Predictions of a model fitted to DFT for possibly hypothetical materials

Within ML-r2SCAN, a FeNi2B3(1 0 0) slab (Pnma, orthorhombic) is found to have a work function φ of 4.93 eV.